# Estimates from a network trained on simulations for real and hypothetical materials (not calculations)

When Be3Sb2P4 [R3] is calculated with ML-r²SCAN+rVV10, the electron effective mass is 0.39 m_0.
When CaO<sub>5</sub>Si<sub>2</sub> [P2<sub>1</sub>/c, no. 14] is calculated with ML-hybrid DFT (HSE06), the predicted band gap is 6.83 eV.